Crystal & Theory & Unrelaxed interfacial cleavage energy [J m-2] \\
\hline
monolayer InSe on NiTe2 & ML-r2SCAN+rVV10 & 0.3 \\
Sn(101)/monolayer PtTe2 contact & ML-r2SCAN+rVV10 & 0.5 \\
monolayer GaS on NiTe2 & ML-r2SCAN+rVV10 & 0.2 \\
Cu(111)/monolayer WSSe (Se side down) contact & ML-r2SCAN+rVV10 & 0.7 \\
Ru(0001)/monolayer Bi2Te3 contact & ML-r2SCAN+rVV10 & 1.9 \\
As(0001)/monolayer SnS contact & ML-r2SCAN+rVV10 & 0.3 \\
RhTe2/monolayer SnSe2 contact & ML-r2SCAN+rVV10 & 0.3 \\
Pd(110)/monolayer h-BN contact & ML-r2SCAN+rVV10 & 0.7 \\